Machine-learning estimates (not calculations)

Ca2CuWO6(001) [P2_1/c] (from the bulk band edges) was studied in ML-hybrid DFT (HSE06), where its ionization energy equals 5.18 eV.
LuIrO4(010) [P2_1/c] (from the bulk band edges) was studied in ML-DFT (r2SCAN), where its ionization energy equals 5.69 eV.